Properties predicted by machine learning for materials that may not exist (not first-principles results)

We ran ML-r²SCAN with HSE06 band edges on the point defect Fe(Mg) in MgGeO3 (#148) (remark: further charges may be stable) and found that its transition level above valence band (0/-1) is 5.63 eV.
When a PbTi0.25Zr0.75O3/potassium tantalate heterostructure on a (001) LaAl0.25Sc0.75O3 substrate is calculated with an ML model of a dielectric-dependent hybrid + SOC (remark: this method failed a lab check), the hole barrier from the first layer into the second is 1.00 eV.
When Li2ZnSiSe4 (I-4) is calculated with ML-r2SCAN, the estimated band gap is 3.09 eV.
When the tantalum disulfide (0001) (P6_3/mmc)/6H silicon carbide (10-10) interface is calculated with ML-r²SCAN+rVV10 with HSE06 band edges (remark: this method failed a lab check), the electron barrier is 1.30 eV.
We ran ML-HSE06 + SOC on an In0.625Ga0.375As0.4375P0.5625/In0.875Ga0.125As0.5625P0.4375 heterostructure on a (001) In0.75Al0.25As substrate (remark: this method failed a lab check) and found that its hole barrier from the first layer into the second is 0.07 eV.
We ran ML-r²SCAN+rVV10 on palladium(001) on yttrium phosphate (100) (remark: this method failed a lab check) and found that its work of separation is 0.91 J/m².
When Cu3BiTe4 (#121) is calculated with ML-r²SCAN+rVV10, the shear modulus is 12.3 GPa.
We ran ML-r²SCAN+rVV10 on osmium(0001) on Al-ended titanium aluminum carbide 312 (0001) (remark: this method failed a lab check) and found that its work of separation is 4.59 J/m².
We ran ML-HSE06 on Na2RuNbO6 (#14) and found that its estimated band gap is 1.64 eV.
When the cobalt(0001) (P6_3/mmc)/SrMg2As2(0001) (P-3m1) interface is calculated with ML-r²SCAN+rVV10 with HSE06 band edges (remark: this method failed a lab check), the electron barrier is 0.52 eV.
We ran ML-HSE06 on Tl2HgSnSe2S2 (#42) and found that its estimated band gap is 1.34 eV.
We ran ML-r2SCAN on TiRhPdPt (#47) and found that its plasma frequency is 4.55 eV.
We ran ML-r²SCAN+rVV10 on Be5Cd4Hg6Se6S5O4 (#36) and found that its static dielectric constant is 15.5.
When the niobium-tin/germanium(100) metal-semiconductor junction is calculated with ML-r2SCAN, the interface energy is 0.59 J/m².
When Be8AlCu7P16 (#82) is calculated with ML-r²SCANh, the formation energy is -0.27 eV/atom.
When the (010) facet of HfCr3Sn2Pt3O18 (#9) (from the bulk band edges) is calculated with ML-HSE06, the ionization energy is 7.40 eV.
We ran ML-HSE06 on SnCl2·2H2O (#14) and found that its estimated band gap is 4.76 eV.
We ran ML-r2SCAN on Mg7CdSiAs4 (#9) and found that its estimated band gap is 1.18 eV.
When melt-quenched amorphous (SnO2)0.72(CaO)0.28 is calculated with ML-r2SCAN (remark: a learned potential made the glass), the static dielectric constant is 13.9.
When Rb3Cd4Hg2I15 (#115) is calculated with ML-r2SCAN, the electronic permittivity is 4.07.
We ran ML-r2SCAN on Mg2Ir2Si (#71) and found that its bulk modulus is 140 GPa.
When TlTa2Co4F2 (#154) is calculated with ML-r2SCAN, the bulk modulus is 95 GPa.
We ran ML-r2SCAN on the (110) facet of Cr5Mo4 (#139) and found that its adsorption energy of F by r2SCAN is -1.76 eV.
When Cd3Os on an a-Al2O3 substrate is calculated with ML-r2SCAN (remark: a learned potential made the glass), the unrelaxed work of separation is 0.60 J/m².
We ran ML-HSE06 on melt-quenched amorphous Si0.59Al0.3Y0.11O1.305N0.326 (remark: a learned potential made the glass) and found that its estimated gap with tail states is 4.74 eV.
We ran ML-r²SCAN+rVV10 on 1L-GeSe/Pt3Sn(111) and found that its unrelaxed work of separation is 1.69 J/m².
We ran ML-r2SCAN on Ta3La on amorphous SiO2 (remark: a learned potential made the glass; this method failed a lab check) and found that its effective work function is 3.20 eV.
We ran ML-r2SCAN on a-SiO2/(W,Ba)Ox/a-HfO2 (W:Ba = 75:25 in the interlayer) (remark: a learned potential made the glass; this method failed a lab check; the HfO2 is largely crystalline) and found that its threshold shift is -0.631 V.
We ran ML-r²SCAN+rVV10 on amorphous Al67Sr30Zr3 oxide (remark: a learned potential made the glass) and found that its formation energy is -3.28 eV/atom.
We ran ML-r2SCAN on Ba3Al5 (Imm2) and found that its phonon-limited resistivity at 300 K is 106 μΩ cm.
We ran ML-r2SCAN on Mg3Ti2O7 (Cmc21) and found that its formation energy is -3.14 eV/atom.
When a Ga0.375Al0.625N/In0.125Al0.4375Ga0.4375N heterostructure on a (0001) GaN substrate is calculated with ML-HSE06 + SOC (remark: this method failed a lab check), the hole barrier from the first layer into the second is -0.23 eV.